## ordered Ge0.5Sn0.5S2 (space group I-4), S vacancy (VS)
ML-hybrid DFT (HSE06) results
remark: further charges may be stable
charge-state transition level (0/−1) referenced to the VBM: 2.5 eV

## SrSnAs2 (space group I-42d), C-on-As substitution (CAs)
ML-r²SCAN+rVV10 with HSE06 band edges results
remark: further charges may be stable
charge-state transition level (0/−1) referenced to the VBM: 0.0 eV

## CaB4O7 (space group Pmn21), Ag on Ca's site
ML-DD-RSH-CAM results
remark: further charges may be stable
charge-state transition level (0/−1) referenced to the VBM: 3.8 eV

## Ag2CdSiTe4 (space group I-42m), Al-on-Si substitution (AlSi)
ML-hybrid DFT (HSE06) results
remark: further charges may be stable
charge-state transition level (0/−1) referenced to the VBM: 0.0 eV

## ordered ZnTe0.5Se0.5 (space group R3m), Sb-on-Te substitution (SbTe)
ML-r²SCAN+rVV10 with HSE06 band edges results
remark: further charges may be stable
charge-state transition level (0/−1) referenced to the VBM: 0.3 eV

## Ag2CdTiTe4 (space group I-42m), F on Te's site
ML-r²SCAN with HSE06 band edges results
remark: further charges may be stable
charge-state transition level (0/−1) referenced to the VBM: 1.0 eV

## germanium disulphide (space group Pnma), P-on-S substitution (PS)
ML-DD-RSH-CAM results
remark: further charges may be stable
charge-state transition level (0/−1) referenced to the VBM: 1.8 eV

## ScNiSb (space group F-43m), N-on-Sb substitution (NSb)
ML-hybrid DFT (HSE06) results
remark: further charges may be stable
charge-state transition level (0/−1) referenced to the VBM: 0.1 eV

## MoSeS (space group P-3m1), Ni on Mo's site
ML-r²SCAN+rVV10 with HSE06 band edges results
remark: further charges may be stable
charge-state transition level (0/−1) referenced to the VBM: 0.6 eV

## Mg4ZrN4 (space group P-1), Al-on-Zr substitution (AlZr)
ML-r²SCAN with HSE06 band edges results
remark: further charges may be stable
charge-state transition level (0/−1) referenced to the VBM: 0.8 eV

## magnesium silicon diphosphide (space group Pna2_1), C-on-P substitution (CP)
ML-r²SCAN with HSE06 band edges results
remark: further charges may be stable
charge-state transition level (0/−1) referenced to the VBM: 0.4 eV

## GaTeCl (space group Pnnm), Cu on Ga's site
ML-hybrid DFT (HSE06) results
remark: further charges may be stable
charge-state transition level (0/−1) referenced to the VBM: 0.8 eV

## BiAl2ScS6 (space group P21/m), Mg on Sc's site
ML-hybrid DFT (HSE06) results
remark: further charges may be stable
charge-state transition level (0/−1) referenced to the VBM: 0.3 eV

## AgRhSeO (space group Cc), Rh vacancy (VRh)
ML-r²SCAN+rVV10 with HSE06 band edges results
remark: further charges may be stable
charge-state transition level (0/−1) referenced to the VBM: 0.5 eV

## GaVO4 (space group Cmcm), interstitial O
ML-r²SCAN with HSE06 band edges results
remark: further charges may be stable
charge-state transition level (0/−1) referenced to the VBM: 3.2 eV

## Ba3Sn2P4 (space group P21/c), O on P's site
ML-hybrid DFT (HSE06) results
remark: further charges may be stable
charge-state transition level (0/−1) referenced to the VBM: 1.1 eV